Estimates, from a fitted model

Columns: ML-estimated thermal conductivity [W/(m K)]; ML-estimated volume per atom [Å³ per atom]
NaBiSeO 0.92, 20.6
PrAgBi2 (space group P4/nmm) 23.7, 27.0
Sm2Hf2O7 1.96, 13.51
GdB3Zn4O10 2.67, 11.14
RbLaMo2O8 2.35, 15.52
Ba2O16Zr7 2.41, 13.30
Ho2CaO4 2.22, 13.83
Li0.87Ag0.13InS2 2.18, 20.6
Zr0.56Pd0.44RuSb 3.18, 18.22
ScInSe2O 1.94, 20.5
Na5Pr5Te6O28 2.30, 13.53
MgGeAs2 (space group I-42d) 8.3, 24.3
YbAgW2O8 2.54, 12.60
BrCl5 0.97, 28.7
Rb3O4 0.91, 21.1
InAs0.21Sb0.79 (space group F-43m) 6.0, 32.7
Ca6YCu6B3O18 2.88, 11.82
FeIn3P4 7.4, 22.3
Ba3AlSb3 0.84, 38.1
Gd6YNi2 2.67, 27.5
CsTbW2O8 2.26, 14.30
V4GeSb2 3.18, 16.78
ZnGeO3 (zinc metagermanate) 7.2, 10.09
Na6CaO5 3.85, 14.04
NbNiSb 7.7, 17.70
NiScAs 5.4, 15.41
Re0.36Ir0.64 61, 14.17
TaSe1.66Te0.34 4.39, 22.7
P2Au 2.69, 18.55
Lu2GeO4 2.88, 14.16
Sr2V3HS9 0.97, 20.3
ZrCd2Y2 16.2, 25.4